# Properties predicted by machine learning for real and hypothetical materials (not simulated directly)

We ran ML-r2SCAN+rVV10 on a Zr(10-11)/As2O5(100) junction (remark: this method failed a lab check) and found that its work per unit area to separate the interface into two free surfaces is 6.96 J/m^2.
When a PdCu3(110)/Ru(0001) junction is calculated with ML-r2SCAN+rVV10 (remark: this method failed a lab check), the work per unit area to separate the interface into two free surfaces is 3.92 J/m^2.
We ran ML-r2SCAN+rVV10 on P63/mmc TlInS2(0001) on P63mc CdS(10-10) (remark: this method failed a lab check) and found that its work per unit area to separate the interface into two free surfaces is 0.31 J/m^2.
When a SrMg(100)/GeSe(100) junction is calculated with ML-r2SCAN+rVV10 (remark: this method failed a lab check), the work per unit area to separate the interface into two free surfaces is 1.55 J/m^2.